Estimates for ideal, clean interfaces

crystal & theory & remark & interfacial work of separation [J/m²] \\
\hline
LaH₂(110) grown on HoN(100) & ML-r2SCAN+rVV10 & this method failed a lab check: work of separation & 1.13 \\
Pbam Ti9Se2(010) on F-43m AlAs(110) & ML-r2SCAN+rVV10 & this method failed a lab check: work of separation & 1.28 \\
Na(110) grown on LaLuO₃(100) & ML-r2SCAN+rVV10 & this method failed a lab check: work of separation & 0.72 \\
LaSe(100) grown on Na(100) & ML-r2SCAN+rVV10 & - & 0.48 \\
Nb₅Se₄(100) grown on PtAl(100) & ML-r2SCAN+rVV10 & - & 0.86 \\
W(110) bonded to CaSnO₃(001) & ML-r2SCAN+rVV10 & this method failed a lab check: a work of adhesion's change between two substrates & 3.23 \\
Ta₂Ni(101) grown on In(110) & ML-r2SCAN+rVV10 & - & 3.32 \\
Co₂MnGa(110) grown on CaCrO₄(101) & ML-r2SCAN+rVV10 & this method failed a lab check: work of separation & 1.53 \\